Estimates, from a fitted model

Table 1. Selected properties of DyIrNi [P21/c]. ML-estimated total thermal conductivity: 8.9 W/(m K)
Table 1. Selected properties of As2In3S10Sc12Te3. ML-estimated thermal conductivity: 4.7 W/(m K)
The ML-estimated thermal conductivity of Eu5Gd3O12 is 1.8 W/(m K).
props['Pr2Ag2O4']['ML-estimated thermal conductivity λ'] = '6.8 W/(m K)'
AlInO3 has an ML-estimated thermal conductivity that is 15.4 W/(m K).
For the model, Ga3K3P4Pd6S22 gets an ML-estimated thermal conductivity of 3.6 W/(m K).
InSb0.83As0.17 features an ML-estimated thermal conductivity of 12.8 W/(m K).